amorphous SiO₂–HfO₂ dielectric stack incorporating a layer of Mo–Ge–O with cation fractions of 75% Mo and 25% Ge by ML-r2SCAN (remark: a learned potential made the glass; this method failed a lab check; the HfO2 is largely crystalline) -> threshold voltage shift ΔVth -0.200 V
amorphous SiO2/HfO2 with an oxide layer of 75% Ca and 25% Ce by ML-r2SCAN (remark: a learned potential made the glass; this method failed a lab check; the HfO2 is largely crystalline) -> threshold voltage shift ΔVth -0.752 V
amorphous SiO₂–HfO₂ dielectric stack incorporating a layer of Ca–In–O with cation fractions of 75% Ca and 25% In by ML-r2SCAN (remark: a learned potential made the glass; this method failed a lab check; the HfO2 is largely crystalline) -> threshold voltage shift ΔVth -0.733 V
amorphous SiO2/HfO2 with an oxide layer of 75% Sc and 25% Sr by ML-r2SCAN (remark: a learned potential made the glass; this method failed a lab check; the HfO2 is largely crystalline) -> threshold voltage shift ΔVth -0.453 V